Source of all values: a machine-learned model estimating the named method's output, not calculations or measurements. Some random noise has been added.

With exchange and correlation described by ML-predicted r2SCAN, the dopant segregation energy (positive if the dopant prefers the semiconductor interior to every interface site) for the Er/SiGe(001) interface with a single molybdenum interstitial (remark: an idealized interface) is -2.0 eV.
Within the ML-predicted r2SCAN+rVV10 approximation, the work of separation (relaxed separated slabs minus the joined interface, per unit area, with the impurity on its preferred side) for Mo-terminated Mo$_{3}$Si(001) coated with Ag(111), with a sheet density of 9.8e14 fluorine atoms per cm² at the boundary (remark: this method has passed no lab check, and failed one on pairs that react) takes the value 0.7 J/m².
For the dopant-decorated vacancy SiBi2V in diamond-cubic Ge (Fd-3m) (remark: all defects neutral), we find the ML-predicted HSE06 total cluster binding energy to be 3.1 eV.
The ML-predicted r2SCAN functional places the interfacial work of separation for Cu(111) deposited over 3.3e14 nitrogen atoms per square centimetre on Zr-terminated ZrB$_{2}$(0001) (remark: not checked against measurements) at 2.6 J/m².
Based on ML-predicted HSE06, the pair binding energy (positive if bound) for neutral pair from neutral constituents for a defect pair of a tantalum-for-indium substitution and a lithium-for-gallium substitution in InGaZnO₄ (No. 10, an ordered alloy) is estimated at about 3.64 eV.
Here the total binding energy for a single Sn3TeV defect in diamond-cubic Ge (Fd-3m) (remark: all defects neutral) is given by ML-predicted HSE06 as 4.1 eV.
The ML-predicted r2SCAN result for the minimum segregation energy (interface minus semiconductor interior, at the most favourable site) of a single fluorine interstitial in the interfacial region of HfOs/Si(110) (remark: an idealized interface) is about -1.3 eV.
Evaluating the binding energy (positive if they attract) (between neutral defects) for a complex of antimony incorporated on the indium sublattice and vanadium incorporated on the indium sublattice in ZB indium phosphide with ML-predicted HSE06 gives 0.5 eV.
Q: What is the ML-predicted r2SCAN+rVV10 relaxed separation work (lower of the values for leaving the impurity on the film or on the substrate) for an overlayer of CoAl(110) on Ta-terminated tungsten carbide-type TaN(10$\bar{1}$1) with oxygen impurities at 1.3e15 cm⁻² at the buried interface (remark: this method has passed no lab check, and failed one on pairs that react)? A: 2.09 J/m².
System: RuAl(110) on YOF(0001) with hydrogen at 4.0 atoms per nm² trapped beneath the film (remark: this method failed a lab check: a work of adhesion's change between two substrates); functional: ML-predicted r2SCAN+rVV10; relaxed adhesion energy (work per area to split the interface, minimized over which surface keeps the impurity): 0.5 J/m².
Going by ML-predicted HSE06, the pair binding strength (energy by which the neutral pair lies below its separate neutral constituents) for an empty Mo lattice site directly beside a single platinum atom replacing Te in 1L-MoTe$_{2}$ should be 2.1 eV.
Evaluating the binding energy (positive if they attract) (between neutral defects) for the (C<sub>i</sub> + Ru<sub>i</sub>) complex in dicopper oxide (Pn-3m) with ML-predicted HSE06 gives 2.8 eV.
Based on ML-predicted r2SCAN, the interface segregation energy (lowest-energy interface site minus semiconductor bulk site) for the titanium interstitial located at the Si(001)/K (bcc) boundary (remark: an idealized interface) is estimated at -0.5 eV.
We report the ML-predicted r2SCAN work of separation for the Os(0001)/corundum-type Al$_{2}$O$_{3}$(0001) stack with sulfur at 1/3 monolayer coverage between the layers (remark: not checked against measurements) as about 0.31 J/m².
For the first-neighbour pair formed by the molybdenum adatom and one tellurium atom in place of a host S atom in 1L-MoS$_{2}$, ML-predicted HSE06 gives the neutral complex binding energy as about -0.40 eV.
